| Crystal | Space group | Theory | B_0 [GPa] |
|---|---|---|---|
| MnSb2P3 | P-3m1 | ML-r2SCAN+D4 | 61 |